CaYIO₆ (P-31c) by ML-r2SCAN → E(VB) − E(VB−1) 0.001 eV
Al3Tl3Sb2Se3S3 (P63/mmc) by ML-r²SCAN+rVV10 → E(VB) − E(VB−1) 0.082 eV
Li2GaPSe4 (I-42m) by ML-r2SCAN → E(VB) − E(VB−1) 0.763 eV
Li₂Mg₃Ag₄Br₄Cl₈ (P2₁) by ML-r²SCAN+rVV10 → E(VB) − E(VB−1) 0.005 eV